ML estimates for real and hypothetical materials (not calculations)

CdAlPSe [P-1], Cd migration by the vacancy mechanism, charge: 2, path: the easiest by ML-HSE06 on a learned potential's paths → migration energy 0.74 eV
orthorhombic Co3ThCa5O12 [Imma, no. 74], Co interstitial migration, ion charge: 2, path: the easiest by ML-r²SCAN on a learned potential's paths → migration energy 1.00 eV
Ni2S [Cmc21], S migration by the interstitial mechanism, path: the easiest by ML-r²SCAN+rVV10 on a learned potential's paths → migration energy 0.80 eV
LiZn2Ga5Se7 [R3m], Li migration by the vacancy mechanism, charge: 1, path: the easiest by ML-HSE06 on a learned potential's paths → migration energy 0.96 eV
monoclinic TaLi3O4 [C2/c, no. 15], Li diffusion via vacancies, ion charge: 1, path: the easiest by ML-r²SCAN on a learned potential's paths → migration energy 0.50 eV
cubic ZnSe [F-43m, no. 216], Zn diffusion via vacancies, ion charge: 2, path: the easiest by ML-r²SCAN on a learned potential's paths → migration energy 1.23 eV
K2SrThS4 [P2/m], S migration by the interstitial mechanism, path: the easiest by ML-r²SCAN+rVV10 on a learned potential's paths → migration energy 0.62 eV
InGeSiP [Pmm2], Si migration by the vacancy mechanism, charge: 3, path: the easiest by ML-HSE06 on a learned potential's paths → migration energy 1.37 eV
monoclinic C6H7Br2NO [P21/c, no. 14], O diffusion via vacancies, ion charge: 1, path: the easiest by ML-r²SCAN+rVV10 on a learned potential's paths → migration energy 1.03 eV
Nb7Co6 [R-3m], Co migration by the vacancy mechanism, path: the easiest by ML-r²SCAN on a learned potential's paths → migration energy 1.60 eV
tetragonal Mn4AsPo2 [I4/mmm, no. 139], Mn diffusion via vacancies, path: the easiest by ML-r²SCAN on a learned potential's paths → migration energy 0.76 eV
monoclinic Ti2CaO5 [C2, no. 5], Ca diffusion via vacancies, ion charge: 2, path: the easiest by ML-HSE06 on a learned potential's paths → migration energy 2.01 eV
tetragonal Mn3Cu2Te4 [I-42m, no. 121], Te diffusion via vacancies, ion charge: 2, path: the easiest by ML-HSE06 on a learned potential's paths → migration energy 1.14 eV
monoclinic Ra4As3Ir3O18 [P21, no. 4], Ra diffusion via vacancies, ion charge: 2, path: the easiest by ML-HSE06 on a learned potential's paths → migration energy 1.25 eV
monoclinic Ag4Ta12B3Te10Se24 [C2/m, no. 12], B diffusion via vacancies, ion charge: 2, path: the easiest by ML-HSE06 on a learned potential's paths → migration energy 1.82 eV
rhombohedral PaLiO3 [R-3c, no. 167], Li diffusion via vacancies, ion charge: 3, path: the easiest by ML-r²SCAN on a learned potential's paths → migration energy 1.18 eV
Cu3AsS4 [Pmn21], Cu migration by the interstitial mechanism, charge: 1, path: the easiest by ML-r²SCAN on a learned potential's paths → migration energy 0.16 eV
monoclinic Mn5V2O12H4 [C2/m, no. 12], H interstitial migration, ion charge: 2, path: the easiest by ML-HSE06 on a learned potential's paths → migration energy 0.54 eV
tetragonal Au16Fe8CrAl2Ti4 [P4/n, no. 85], Ti diffusion via vacancies, path: the easiest by ML-r²SCAN on a learned potential's paths → migration energy 1.41 eV
orthorhombic Ga12Ru4Mg [Amm2, no. 38], Mg diffusion via vacancies, path: the easiest by ML-r²SCAN on a learned potential's paths → migration energy 1.77 eV
orthorhombic Zr2HfP [Cmcm, no. 63], Hf interstitial migration, path: the easiest by ML-r²SCAN on a learned potential's paths → migration energy 0.76 eV
SnSb2Te4 [R-3m], Te migration by the vacancy mechanism, charge: -2, path: the easiest by ML-HSE06 on a learned potential's paths → migration energy 0.96 eV
Ag2AsSe3 [P-1], Ag migration by the vacancy mechanism, charge: 2, path: the easiest by ML-HSE06 on a learned potential's paths → migration energy 0.42 eV
tetragonal ZnF2 [I41/amd, no. 141], F interstitial migration, ion charge: -1, path: the easiest by ML-r²SCAN on a learned potential's paths → migration energy 0.04 eV
monoclinic UThBa6P2O16 [P21/c, no. 14], O diffusion via vacancies, ion charge: -2, path: the easiest by ML-r²SCAN on a learned potential's paths → migration energy 0.65 eV
Ba4Mn3O10 [Cmce], O migration by the vacancy mechanism, charge: -2, path: the easiest by ML-HSE06 on a learned potential's paths → migration energy 0.58 eV
hexagonal ScGe2 [P6422, no. 181], Ge diffusion via vacancies, path: the easiest by ML-r²SCAN on a learned potential's paths → migration energy 0.22 eV
tetragonal Ga2CoZr [I4mm, no. 107], Ga interstitial migration, path: the easiest by ML-r²SCAN on a learned potential's paths → migration energy 0.38 eV
monoclinic Ni5B3O9F [Cm, no. 8], F interstitial migration, ion charge: -1, path: the easiest by ML-HSE06 on a learned potential's paths → migration energy 0.37 eV
Mg7V8NiO28 [Fd-3m], O migration by the interstitial mechanism, charge: -2, path: the easiest by ML-HSE06 on a learned potential's paths → migration energy 0.99 eV
hexagonal Cr3Ge [P63/mmc, no. 194], Cr diffusion via vacancies, path: the easiest by ML-r²SCAN on a learned potential's paths → migration energy 0.99 eV
tetragonal NiBi2O4 [P4/ncc, no. 130], Ni diffusion via vacancies, ion charge: 2, path: the easiest by ML-HSE06 on a learned potential's paths → migration energy 2.01 eV